Values estimated by a neural network for real and hypothetical materials (not simulated directly).

With ML-DFT (r2SCAN), we obtain for rhombohedral CaNiGe2 (R3m) an imaginary dielectric function ε2 (interband only) at 5 eV of 8.6.
Calculations on tetragonal Ca2Pd4Zn3Ge (P-4m2) with ML-DFT (r2SCAN) yield an imaginary dielectric function ε2 (interband only) at 5 eV of 4.58.
Calculations on orthorhombic Ba3Nb2GeSi (Imm2) with ML-DFT (r2SCAN) yield an imaginary dielectric function ε2 (interband only) at 5 eV of 5.65.
Calculations on tetragonal Nb5MoBi2 (P-4m2) with ML-DFT (r2SCAN) yield an imaginary dielectric function ε2 (interband only) at 5 eV of 11.0.
With ML-DFT (r2SCAN), we obtain for hexagonal ZrTa6Ga6 (P6/mmm) an imaginary dielectric function ε2 (interband only) at 5 eV of 11.5.
With ML-r2SCAN+rVV10, we obtain for monoclinic Zr4Te5F (C2/m) an imaginary dielectric function ε2 (interband only) at 5 eV of 8.29.
Calculations on K2Pu4Ni3Se3S9 (C2/m) with ML-DFT (r2SCAN) yield an imaginary dielectric function ε2 (interband only) at 5 eV of 5.59.
With ML-DFT (r2SCAN), we obtain for ScWFe4PdAl (P4/mmm) an imaginary dielectric function ε2 (interband only) at 5 eV of 9.5.
With ML-DFT (r2SCAN), we obtain for La2YInC (P4/mmm) an imaginary dielectric function ε2 (interband only) at 5 eV of 6.94.
With ML-DFT (r2SCAN), we obtain for trigonal Ta2In3Zn (P-3m1) an imaginary dielectric function ε2 (interband only) at 5 eV of 12.6.
Calculations on trigonal Ti4MoIr (P-3m1) with ML-DFT (r2SCAN) yield an imaginary dielectric function ε2 (interband only) at 5 eV of 12.3.
Calculations on hexagonal TiFe2GaC2 (P63/mmc) with ML-DFT (r2SCAN) yield an imaginary dielectric function ε2 (interband only) at 5 eV of 12.1.
With ML-DFT (r2SCAN), we obtain for rhombohedral Ga2Hf5N3 (R-3m) an imaginary dielectric function ε2 (interband only) at 5 eV of 6.35.
Calculations on GeBMo2Ir2 (R-3m) with ML-DFT (r2SCAN) yield an imaginary dielectric function ε2 (interband only) at 5 eV of 12.9.
Calculations on monoclinic Ba2La2RhPt2 (C2/m) with ML-DFT (r2SCAN) yield an imaginary dielectric function ε2 (interband only) at 5 eV of 6.23.
With ML-DFT (r2SCAN), we obtain for tetragonal Ac5Ni2S (I4/mcm) an imaginary dielectric function ε2 (interband only) at 5 eV of 5.15.
With ML-DFT (r2SCAN), we obtain for orthorhombic Sc3Rh4As4 (Immm) an imaginary dielectric function ε2 (interband only) at 5 eV of 8.6.
Calculations on rhombohedral Ti5Ag2C3 (R-3m) with ML-DFT (r2SCAN) yield an imaginary dielectric function ε2 (interband only) at 5 eV of 9.4.
Calculations on monoclinic Y6Ge2Te3Se (C2/m) with ML-r2SCAN+rVV10 yield an imaginary dielectric function ε2 (interband only) at 5 eV of 9.5.
With ML-DFT (r2SCAN), we obtain for monoclinic Ta4CrAg4S13 (C2/m) an imaginary dielectric function ε2 (interband only) at 5 eV of 8.30.
With ML-DFT (r2SCAN), we obtain for orthorhombic LaSnPd (Immm) an imaginary dielectric function ε2 (interband only) at 5 eV of 8.45.
With ML-DFT (r2SCAN), we obtain for tetragonal Sc3Ti4 (P4/mmm) an imaginary dielectric function ε2 (interband only) at 5 eV of 5.47.
Calculations on orthorhombic ThRuZn4 (Cmcm) with ML-DFT (r2SCAN) yield an imaginary dielectric function ε2 (interband only) at 5 eV of 8.28.
With ML-DFT (r2SCAN), we obtain for tetragonal Ca2Pt3InGa4 (P-4m2) an imaginary dielectric function ε2 (interband only) at 5 eV of 6.25.
With ML-DFT (r2SCAN), we obtain for tetragonal Ti4BeC3N2 (I4/mmm) an imaginary dielectric function ε2 (interband only) at 5 eV of 9.5.
With ML-DFT (r2SCAN), we obtain for HfZrMn14 (Cmmm) an imaginary dielectric function ε2 (interband only) at 5 eV of 8.8.
With ML-DFT (r2SCAN), we obtain for Ga2AsN (R-3m) an imaginary dielectric function ε2 (interband only) at 5 eV of 10.9.
With ML-DFT (r2SCAN), we obtain for orthorhombic Sr2MgIrGa2 (Ibam) an imaginary dielectric function ε2 (interband only) at 5 eV of 4.59.
With ML-DFT (r2SCAN), we obtain for tetragonal K4Nb4O11 (P4/mmm) an imaginary dielectric function ε2 (interband only) at 5 eV of 2.79.
Calculations on orthorhombic LaY3As8Rh8 (Amm2) with ML-DFT (r2SCAN) yield an imaginary dielectric function ε2 (interband only) at 5 eV of 8.6.
With ML-DFT (r2SCAN), we obtain for rhombohedral Bi2Mo3 (R-3m) an imaginary dielectric function ε2 (interband only) at 5 eV of 11.5.
With ML-DFT (r2SCAN), we obtain for orthorhombic SrNiPdAl5 (Imm2) an imaginary dielectric function ε2 (interband only) at 5 eV of 5.86.